## Zr₂Ge₂TeSe (P4mm)
ML-r2SCAN results
bulk over shear modulus: 1.30

## chromium nickel nitride CrNiN (P6̄2m)
ML-r2SCAN results
bulk over shear modulus: 1.82

## NaH2VO4 (P21/c)
ML-r2SCAN results
bulk over shear modulus: 1.95

## KMnBr3 (Pm-3m)
ML-r2SCAN+U results
bulk over shear modulus: 1.98